Estimated by a model fitted to DFT

We ran ML-r2SCAN+rVV10 on anti-ThCr2Si2-type Gd$_{2}$BiO$_{2}$(001) on tetragonal Ta$_{2}$B(101) and found that its work of separation W$_{sep}$ is 3.09 J m⁻².

We ran ML-r2SCAN+rVV10 on hexagonal MoN(10$\bar{1}$0) on orthorhombic LaRh(010) and found that its work of separation W$_{sep}$ is 2.48 J m⁻².

We ran ML-r2SCAN+rVV10 on tetragonal TiGa$_{3}$(112) on cubic KBr(100) (remark: this method failed a lab check: work of separation) and found that its work of separation W$_{sep}$ is 0.31 J m⁻².

We ran ML-r2SCAN+rVV10 on trigonal ThCu$_{2}$P$_{2}$(10$\bar{1}$1) on rhombohedral LaCuO$_{2}$(01$\bar{1}$2) and found that its work of separation W$_{sep}$ is 1.17 J m⁻².

When hexagonal Ru(10$\bar{1}$0) on α-Ti$_{3}$SiC$_{2}$(0001) is calculated with ML-r2SCAN+rVV10, the work of separation W$_{sep}$ is 5.88 J m⁻².

When Pm-3m LaB6(111) on I4/mmm ZrH2(101) is calculated with ML-r2SCAN+rVV10, the work of separation W$_{sep}$ is 1.77 J m⁻².

We ran ML-r2SCAN+rVV10 on P63/mmc Zr(0001) on Pnma NiGe(001) and found that its work of separation W$_{sep}$ is 4.16 J m⁻².

When hexagonal Ti(10$\bar{1}$0) on hexagonal YCu$_{5}$(10$\bar{1}$0) is calculated with ML-r2SCAN+rVV10, the work of separation W$_{sep}$ is 3.51 J m⁻².

When the rock salt-type NbN(110)/TiN(001) interface is calculated with ML-r2SCAN+rVV10 (remark: this method has passed no lab check, and failed one on pairs that react), the work of separation W$_{sep}$ is 2.59 J m⁻².

We ran ML-r2SCAN+rVV10 on Cmcm ScGe2(021) on Fd-3m Si(110) (remark: this method failed a lab check: work of separation) and found that its work of separation W$_{sep}$ is 2.08 J m⁻².

We ran ML-r2SCAN+rVV10 on monoclinic NbAs$_{2}$(001) on trigonal SiO$_{2}$(01$\bar{1}$1) (remark: this method failed a lab check: work of separation) and found that its work of separation W$_{sep}$ is 1.94 J m⁻².

We ran ML-r2SCAN+rVV10 on tetragonal SrHBr(001) on trigonal SrMg$_{2}$As$_{2}$(10$\bar{1}$1) and found that its work of separation W$_{sep}$ is 0.33 J m⁻².

We ran ML-r2SCAN+rVV10 on hexagonal YGa$_{2}$(0001) on rhombohedral HgIn(01$\bar{1}$2) and found that its work of separation W$_{sep}$ is 2.25 J m⁻².

We ran ML-r2SCAN+rVV10 on hexagonal C(0001) on tetragonal Y$_{2}$BiO$_{2}$(101) and found that its work of separation W$_{sep}$ is 0.54 J m⁻².

We ran ML-r2SCAN+rVV10 on CsCl-type YAg(111) on body-centered cubic W(110) and found that its work of separation W$_{sep}$ is 3.08 J m⁻².

We ran ML-r2SCAN+rVV10 on the Fe2P-type Pd$_{2}$Si(10$\bar{1}$1)/Be(0001) interface (remark: this method has passed no lab check, and failed one on pairs that react) and found that its work of separation W$_{sep}$ is 2.56 J m⁻².